These notes report only estimates from a machine-learned model of what the named methods would give, not calculations or measurements. Some random noise has been added.

The surrogate HSE06 functional places the pairwise binding energy for the nearest-neighbour pair of an extra Mn atom between lattice sites and a single Re atom replacing Si in Si (remark: all defects neutral) at 2.32 eV.
The short answer is that the surrogate r2SCAN relaxed separation work for RuO2(101) (rutile structure) coated with Ir(111), with an amount of Cl equivalent to 1/3 ML at the boundary (remark: not checked against measurements) is 0.4 J/m2.
Applied to the GdSi2/Ge(111) interface with substitutional Mg on the Ge site (remark: an idealized interface), surrogate r2SCAN gives the segregation energy (energy change on moving the dopant from inside the semiconductor to its most stable interface site) as -1.3 eV.
At the surrogate HSE06 level, the pair binding energy (energy of the isolated neutral defects minus that of the neutral pair) for one Sb atom in place of a host S atom and a single Hf atom replacing W on neighbouring sites in monolayer WS2 is 0.1 eV.
The short answer is that the surrogate HSE06 pair binding energy (neutral charge states, negative if unbound) for C occupying one O site as a nearest neighbour of the Ga_In substitutional defect in In2O3 is 1.0 eV.
Method: surrogate r2SCAN; property: interfacial segregation energy (energy at the preferred interface site, taking the semiconductor interior as zero); structure: a single Hf interstitial at the junction of amorphous ScTaO4 and Si(001) (remark: an idealized interface; a learned potential made the glass); value: -3.1 eV.
